crystal  space group  case  theory  remark  result
TiSe₂(0001)/CuCrO₂(112̄0) contact  -  -  ML-r2SCAN+rVV10 with HSE06 band edges  this method failed a lab check  electron barrier 2.33 eV
Pd5AgZn4  P4/mmm  (111) surface  ML-DFT-r2SCAN  -  surface energy 1.47 J/m2
TiGeO₃ on Ge  -  -  ML-r2SCAN with hybrid band edges  a learned potential made the glass; this method failed a lab check  electron barrier 1.58 eV
intermetallic TiV₂Co  Immm  -  ML-DFT-r2SCAN  -  formation energy -0.16 eV/atom
Y₅AsS₄(105) surface  Immm  -  ML-DFT-r2SCAN  -  work function 2.42 eV
amorphous Ge16Ag14In70  -  -  ML-r2SCAN with HSE06's shift  a learned potential made the glass; this method failed a lab check  estimated Tauc gap 0.87 eV
rhodium ruthenium telluride (Rh₂RuTe₆)  C2/m  -  ML-r2SCAN+rVV10  without LO-TO splitting  highest zone-center phonon frequency 229 cm-1
WP₂ on top of GaN(0001)  -  -  ML-r2SCAN with HSE06 band edges  this method failed a lab check  electron barrier 0.83 eV
barium hafnium tin oxide (Ba₂HfSnO₆)  P4/mmm  (001) surface plane  ML-DFT-r2SCAN  -  surface energy 1.16 J/m2
gallium oxide (Ga₂O₃)  C2/m  Mg on the Ga site  ML-PBE0  further charges may be stable  transition level above valence band (0/-1) 1.32 eV
AcIn3O6  Cmmm  at 300 K  ML-DFT-r2SCAN  -  isotopically pure lattice thermal conductivity 7.0 W/(m K)
largely disordered Y₃Bi/ZrO₂ gate stack  -  -  ML-DFT-r2SCAN  a learned potential made the glass  unrelaxed work of separation 4.35 J/m²
V₂H on top of 3C-SiC(110)  -  -  ML-r2SCAN with HSE06 band edges  this method failed a lab check  electron barrier 0.40 eV
MnCoAsF  P4mm  -  ML-r2SCAN+rVV10  -  estimated band gap 0.00 eV
TaCr₂ on top of Si(110)  -  -  ML-DFT-r2SCAN  -  interface energy 0.74 J/m²
iron silicide (Fe₂Si)  P3̄m1  (Fe_Si + Si_Fe) defect complex, charge: 0  ML-DFT-r2SCAN  -  energy to exchange two nearby atoms 0.91 eV